Output of a DFT surrogate for materials that may not exist (not simulated directly).

formula, space group, theory, vibrational zero-point energy [meV atom⁻¹]
CrNbO5, No. 15, ML-r2SCAN+U, 73.8
SrMnIrO6, No. 149, ML-r2SCAN+U, 69.7
Cu6HgBi2O12, P42/nnm, ML-r2SCAN, 58.4
Zr3SiO8, No. 121, ML-r2SCAN, 79
hambergite (Be2(BO3)(OH)), -, ML-r2SCAN, 148
Y2Mg3P4, P3m1, ML-r2SCAN+rVV10, 42.0
ordered Sr0.625Ca0.375O, No. 119, ML-r2SCAN+rVV10, 45.4
Hg2VS4, No. 2, ML-r2SCAN, 35.4